Surrogate-model predictions

I41/amd YSi2(101) on I4/mcm CuAl2(101); ML-predicted r2SCAN+rVV10; work of separation W_sep: 1.98 J/m2